Output of a DFT surrogate for possibly hypothetical materials (not first-principles results)

trigonal K3YAs2O6 (space group P-3m1, #164) | ML-r²SCAN | hole mass 1.68 m_e
monoclinic BaMgP2O7 (space group P2_1/c, #14) | ML-r²SCAN | hole mass 11.2 m_e
orthorhombic Sr3UTa2N2O8 (space group Pmmn, #59) | ML-r²SCAN | hole mass 1.03 m_e
Li2Mg2W2O9 (space group P3c1) | ML-r²SCAN | hole mass 4.2 m_e
rhombohedral ZrTi2Sb4Te10W3 (space group R3m, #160) | ML-r2SCAN+rVV10 | hole mass 0.93 m_e
cubic Ru3Ga2Sb5 (space group I-43m, #217) | ML-r2SCAN+rVV10 | hole mass 0.84 m_e
orthorhombic ZnBe2Se3 (space group Cmc2_1, #36), carriers: holes | ML-HSE06 with spin-orbit coupling where it matters, averaged at 300 K, over all directions | mean hole mass in HSE06 0.65 mₑ
monoclinic Cs2ScInI6 (space group C2/m, #12) | ML-r2SCAN+rVV10 | hole mass 0.70 m_e
monoclinic Ca7Bi4Se13 (space group C2/m, #12) | ML-r2SCAN+rVV10 | hole mass 0.72 m_e
monoclinic Sc4TeSO4 (space group P2_1, #4) | ML-r²SCAN | hole mass 0.67 m_e
orthorhombic Fr2NaH3 (space group Immm, #71) | ML-r2SCAN+rVV10 | hole mass 0.99 m_e
Sr2AcInO6 (space group C2/m) | ML-r²SCAN | hole mass 2.64 m_e
triclinic C10H10ClN3O2S (space group P-1, #2) | ML-r2SCAN+rVV10 | hole mass 9.6 m_e
CsLiNpO3 (space group Cmcm) | ML-r²SCAN | hole mass 15.1 m_e
trigonal Al2Cr4Se9 (space group P-3c1, #165) | ML-r²SCAN | hole mass 0.85 m_e
orthorhombic Y3Mn2InO10 (space group Pnma, #62) | ML-r2SCAN+U | hole mass 2.71 m_e